| crystal | theory | remark | static dielectric constant |
|---|---|---|---|
| amorphous indium-germanium-tellurium (76 at.% In, 17 at.% Ge and 7 at.% Te) | ML-DFT (r2SCAN) | a learned potential made the glass | 27.3 |
| amorphous Zn56In20Sn13Bi11 oxide | ML-DFT (r2SCAN) | a learned potential made the glass | 16.0 |
| amorphous GeS₃ | ML-DFT (r2SCAN) | a learned potential made the glass | 5.41 |
| amorphous Na₂₁.₁Hf₁₉.₇Zr₃.₁O₅₆.₁ | ML-DFT (r2SCAN) | a learned potential made the glass | 13.9 |
| amorphous germanium-tellurium-selenium (34 at.% Ge, 39 at.% Te and 27 at.% Se) | ML-DFT (r2SCAN) | a learned potential made the glass | 17.7 |
| amorphous Si76K17P7 oxide | ML-DFT (r2SCAN) | a learned potential made the glass | 4.83 |
| amorphous Si73Al27 oxynitride with 32% N | ML-DFT (r2SCAN) | a learned potential made the glass | 6.40 |
| amorphous Si₂₆.₃Li₁₆.₈O₄₈.₃N₈.₅ | ML-DFT (r2SCAN) | a learned potential made the glass | 6.20 |
| amorphous Al63Zr23Y14 oxynitride with 50% N | ML-DFT (r2SCAN) | a learned potential made the glass | 15.4 |
| amorphous B₃₂.₁Si₆.₆O₆₁.₃ | ML-DFT (r2SCAN) | a learned potential made the glass | 3.64 |
| amorphous titanium-germanium-antimony-selenium (32 at.% Ti, 25 at.% Ge, 4 at.% Sb and 39 at.% Se) | ML-DFT (r2SCAN) | a learned potential made the glass | 21.9 |
| amorphous Pd68Zr32 oxide | ML-DFT (r2SCAN) | a learned potential made the glass | 17.6 |